Estimated by a model fitted to DFT

According to ML-estimated r²SCAN, interstitial Ta diffusion in bulk 2H-tungsten diselenide [P6₃/mmc] (+2 charge state) has a migration barrier of 1.82 eV.
At the ML-HSE level, a Cr–Cr defect pair (Crᵢ–Crᵢ) in monoclinic zirconium dioxide [P2₁/c] shows a complex binding energy (positive means attraction) for EF at the CBM of 0.52 eV.
According to ML-r²SCAN, interstitial B diffusion in monoclinic hafnia [P2₁/c] (-1 charge state) has a migration barrier of 1.92 eV.
According to ML-HSE, a Fe–Li defect pair (Fe_Ga–Li_Zn) in IGZO (InGaZnO₄) [P2/m] (ordered alloy structure) (remark: shallow levels aren't counted) has a (+1/0) donor level above the valence band of 0.36 eV.
At the surrogate HSE level, a Te–Cr defect pair (Te_C–Crᵢ) in 4H-silicon carbide (remark: shallow levels aren't counted) shows a (+1/0) donor level below the conduction band of 0.51 eV.
According to ML-HSE, a Sb–Ti defect pair (Sb_Sn–Ti_Sn) in tetragonal rutile tin dioxide has a complex binding energy (positive means attraction) for Sb_Sn⁺¹ + Ti_Sn⁰ -> (Sb_Sn-Ti_Sn)⁺¹ of 0.08 eV.
According to ML-estimated HSE, a Be–Cl defect pair (Be_Al–Clᵢ) in zinc-blende aluminum arsenide [F-43m] (remark: shallow levels aren't counted) has a (0/−2) transition level above the valence band of 1.73 eV.
According to ML-HSE, C on Ga's site next to interstitial Cu in wurtzite GaN [P63mc] has a complex binding energy (positive means attraction) for C_Ga⁺¹ + Cuᵢ⁻¹ -> (C_Ga-Cuᵢ)⁰ of 2.89 eV.
According to surrogate HSE, a F–La defect pair (F_O–La_Zr) in zircon-type ZrSiO₄ has a complex binding energy (positive means attraction) for F_O⁻¹ + La_Zr⁻¹ -> (F_O-La_Zr)⁻² of 0.02 eV.
According to ML-estimated HSE, a Cl–Sr defect pair (Cl_S–Sr_Mo) in 2H-molybdenum disulphide has a complex binding energy (positive means attraction) for Cl_S⁺¹ + Sr_Mo⁰ -> (Cl_S-Sr_Mo)⁺¹ of 0.97 eV.
According to ML-estimated r²SCAN, K migration by the interstitial mechanism in Cu2O [Pn-3m] (cuprite, charge +1) has a migration barrier of 0.27 eV.
According to ML-HSE, an Al–Ta defect pair (Al_Ga–Ta_Ga) in zinc-blende gallium arsenide (remark: shallow levels aren't counted) has a (+1/0) donor level above the valence band of 0.92 eV.
According to estimated HSE, an In–O defect pair (In_Hf–O_Hf) in HZO (HfZrO₄) [Pc] (ordered alloy structure) has a complex binding energy (positive means attraction) for In_Hf⁻¹ + O_Hf⁻² -> (In_Hf-O_Hf)⁻³ of 0.13 eV.
According to ML-r²SCAN, He migration by the interstitial mechanism in Si2N2O [Cmc21] (orthorhombic, charge -2) has a migration barrier of 0.87 eV.
According to surrogate HSE, a B–O defect pair (B_In–O_P) in zinc-blende indium phosphide (remark: shallow levels aren't counted) has a (+1/0) donor level above the valence band of 1.22 eV.
At the ML-estimated HSE level, interstitial Cd diffusion in θ-aluminum oxide [C2/m] (+2 charge state) shows a migration barrier of 0.84 eV.